Estimated by a model fitted to DFT

LiC(011) [Immm] deposited on ThOTe(001) [P4/nmm] by ML-predicted r2SCAN+rVV10 → work of separation W_sep 0.3 J/m²
YPd3(110) [Pm-3m] deposited on Ge(110) [Fd-3m] by ML-predicted r2SCAN+rVV10 (remark: this method failed a lab check: work of separation) → work of separation W_sep 3 J/m²
I41md NbP(001) on P4/mbm KAlF4(001) by ML-predicted r2SCAN+rVV10 (remark: this method failed a lab check: work of separation) → work of separation W_sep 0.2 J/m²
ScB2(10-11) [P6/mmm] deposited on MoP(0001) [P-6m2] by ML-predicted r2SCAN+rVV10 → work of separation W_sep 4.4 J/m²
CaF2(111) [Fm-3m] deposited on GaAs(111)B [F-43m] by ML-predicted r2SCAN+rVV10 → work of separation W_sep 0.5 J/m²
MnPt(101) [P4/mmm] deposited on ZnO(10-10) [P6_3mc] by ML-predicted r2SCAN+rVV10 (remark: this method failed a lab check: work of separation) → work of separation W_sep 1.7 J/m²
Fm-3m Pt(111) on P4/nmm NdOCl(001) by ML-predicted r2SCAN+rVV10 (remark: this method failed a lab check: work of separation) → work of separation W_sep 0.5 J/m²
LaCu2(0001) [P6/mmm] deposited on Er2O2Se(0001) [P-3m1] by ML-predicted r2SCAN+rVV10 (remark: this method failed a lab check: work of separation) → work of separation W_sep 1.5 J/m²
TaRu(101) [P4/mmm] deposited on Ti2N(210) [P4_2/mnm] by ML-predicted r2SCAN+rVV10 → work of separation W_sep 4.1 J/m²
PdCoO2(0001) [R-3m] deposited on CdS(0001)A [P6_3mc] by ML-predicted r2SCAN+rVV10 (remark: this method failed a lab check: work of separation) → work of separation W_sep 2.3 J/m²
RuO2(101) [P4_2/mnm] deposited on MgAu(110) [Pm-3m] by ML-predicted r2SCAN+rVV10 → work of separation W_sep 2.3 J/m²
SrZn2As2(10-11) [P-3m1] deposited on PbS(100) [Fm-3m] by ML-predicted r2SCAN+rVV10 → work of separation W_sep 0.8 J/m²
Y6WO12(01-12) [R-3] deposited on Pr2O3(0001) [P-3m1] by ML-predicted r2SCAN+rVV10 → work of separation W_sep 1.6 J/m²
Pd3Sn(110) [Pm-3m] deposited on OsSi(110) [P2_13] by ML-predicted r2SCAN+rVV10 (remark: this method failed a lab check: work of separation) → work of separation W_sep 3.6 J/m²
YGe(010) [Cmcm] deposited on BaSnO3(110) [Pm-3m] by ML-predicted r2SCAN+rVV10 (remark: this method failed a lab check: work of separation) → work of separation W_sep 2.3 J/m²
BaS(100) [Fm-3m] deposited on SrAgP(10-12) [P6_3/mmc] by ML-predicted r2SCAN+rVV10 → work of separation W_sep 0.8 J/m²
W(110) [Im-3m] deposited on SrN2O6(110) [Pa-3] by ML-predicted r2SCAN+rVV10 (remark: this method failed a lab check: work of separation) → work of separation W_sep 2.2 J/m²
PdCoO2(0001) [R-3m] deposited on CuAu(101) [P4/mmm] by ML-predicted r2SCAN+rVV10 → work of separation W_sep 3.8 J/m²
Fe3Al(111) [Fm-3m] deposited on RbTmO2(0001) [R-3m] by ML-predicted r2SCAN+rVV10 (remark: this method failed a lab check: work of separation) → work of separation W_sep 0.4 J/m²
Pnma LaGaO3(001) on R3c BiFeO3(11-20) by ML-predicted r2SCAN+rVV10 → work of separation W_sep 2.9 J/m²
Al(001)–CaTiO3(100) interface by ML-predicted r2SCAN+rVV10 (remark: this method failed a lab check: a work of adhesion's change between two substrates) → work of separation W_sep 1.1 J/m²
R-3c Ni3C(11-23) on P-3m1 PdTe2(0001) by ML-predicted r2SCAN+rVV10 → work of separation W_sep 2.1 J/m²
Ru2Si(001) [Pnma] deposited on SrZn2P2(10-11) [P-3m1] by ML-predicted r2SCAN+rVV10 (remark: this method failed a lab check: work of separation) → work of separation W_sep 1.6 J/m²
Pd7Se2(10-1) [P2_1/c] deposited on AgCl(100) [Fm-3m] by ML-predicted r2SCAN+rVV10 (remark: this method failed a lab check: work of separation) → work of separation W_sep 1.3 J/m²